Machine-learning estimates, not calculations

Calculations on a vacancy of Hf next to interstitial Cr in monoclinic HfO2 [P21/c] with ML-estimated hybrid DFT (HSE06) yield an association energy (neutral defects, energy cost of separating the pair) of 7.94 eV.